Surrogate-model predictions

Task: estimate the ML-predicted r²SCAN+rVV10 result for a BaNbO<sub>3</sub>(110)/tetragonal barium titanate (110) junction (remark: this method failed a lab check: work of separation).
Answer: ideal work of separation 3.33 J/m^2

Task: estimate the ML-predicted r²SCAN+rVV10 result for Pm-3m HfRu(100) on P63/mmc Ru(0001).
Answer: ideal work of separation 5.13 J/m^2

Q: What does ML-predicted r²SCAN+rVV10 give for a calcium hydride (100)/antimony triiodide (0001) junction?
A: The ideal work of separation is 0.31 J/m^2.

Q: What does ML-predicted r²SCAN+rVV10 give for an YNi<sub>2</sub>(111)/nickel disilicide (111) junction?
A: The ideal work of separation is 3.84 J/m^2.